Predictions of a model fitted to DFT (not simulated directly):

| crystal | space group | functional | interband ε2 (1.5 eV) |
|---|---|---|---|
| Mg-Nb-Bi-Au compound Mg₆Nb₁₅BiAu₂ | Pm, monoclinic | ML-r2SCAN | 33.4 |
| yttrium iridium germanide (Y₅Ir₄Ge) | P4/mmm, tetragonal | ML-r2SCAN | 23.6 |
| Pd₈IrCo₃Sc₁₂Mg₁₂ | P3m1, trigonal | ML-r2SCAN | 21.8 |
| Ba-Ni-Pt-Zn compound Ba₂NiPt₃Zn₄ | P-4m2, tetragonal | ML-r2SCAN | 25.0 |
| Y-Ni-Ga compound YNiGa | P3m1, trigonal | ML-r2SCAN | 17.9 |
| Sn3V2AuZn3 | Cmmm | ML-r2SCAN | 29.6 |
| strontium zinc arsenide (Sr₂ZnAs) | P2₁/m, monoclinic | ML-r2SCAN | 7.2 |
| calcium manganese silicide (CaMn₅Si₄) | R-3, rhombohedral | ML-r2SCAN | 22.3 |
| AgRhTeZn | F-43m | ML-r2SCAN | 13.3 |
| Mn₄GeAs₃ | Pmm2, orthorhombic | ML-r2SCAN | 18.6 |
| Ru-Ni-Hf-Pt compound RuNiHfPt | I-4m2, tetragonal | ML-r2SCAN | 28.0 |
| manganese cobalt nickel arsenide (Mn₄CoNi₃As₄) | P-43m, cubic | ML-r2SCAN | 8.8 |
| strontium platinum rhodium nitride (Sr₂PtRhN₂) | Pmmm, orthorhombic | ML-r2SCAN | 3.96 |
| Sr-Ca-Mg-Pt compound Sr₃₅Ca₅MgPt₇ | C2/m, monoclinic | ML-r2SCAN | 12.2 |
| Hf4TiGa3 | P4/mmm | ML-r2SCAN | 28.5 |
| Rh₁₂Ni₃Co₁₁Ga₆Se₃ | P4mm, tetragonal | ML-r2SCAN | 32.1 |
| zirconium nickel rhodium germanide (ZrNiRhGe) | I-4m2, tetragonal | ML-r2SCAN | 29.1 |
| strontium magnesium rhodium germanide (SrMgRh₂Ge₂) | P4mm, tetragonal | ML-r2SCAN | 19.8 |
| Zn3Ge3Al2 | P-1 | ML-r2SCAN | 27.3 |
| Hf-Fe-Ga compound HfFe₆Ga | P4/mmm, tetragonal | ML-r2SCAN | 33.9 |
| rhodium silver silicide (Rh₂AgSi) | P4/mmm, tetragonal | ML-r2SCAN | 20.5 |
| Ba2IrPdIn4 | Amm2 | ML-r2SCAN | 18.6 |
| scandium zirconium nitride (Sc₆ZrN₇) | R-3, rhombohedral | ML-r2SCAN | 0.285 |
| thallium thorium nitride (TlTh₃N₂) | P6₃/mmc, hexagonal | ML-r2SCAN | 29.0 |
| Ta-Pd-Au compound TaPd₈Au₂ | I4/m, tetragonal | ML-r2SCAN | 42.1 |
| niobium silver gallium oxide (Nb₄AgGaO₂) | P-6m2, hexagonal | ML-r2SCAN | 29.1 |
| Hf-Au-Ga compound Hf₄Au₃Ga | R-3m, rhombohedral | ML-r2SCAN | 21.1 |
| Sc3AuPd2Sn3 | P-62m | ML-r2SCAN | 29.0 |
| Mg-Al-Zn-Co compound Mg₁₆AlZn₄Co | I-43m, cubic | ML-r2SCAN | 46.0 |
| Sr-Ca-Pd compound Sr₃CaPd₃ | Cmcm, orthorhombic | ML-r2SCAN | 15.4 |
| tantalum vanadium carbide (TaV₂C₂) | R-3m, rhombohedral | ML-r2SCAN | 26.8 |
| Sc-Ag-Sn compound ScAgSn | P6₃mc, hexagonal | ML-r2SCAN | 24.8 |